Estimates, from a fitted model

Regarding P6/mmm ScCr6Ge6, its ML-estimated lattice constant c is 7.23 Å.
The ML-estimated band gap of CsCdSbSe3 is generally given as 1.95 eV.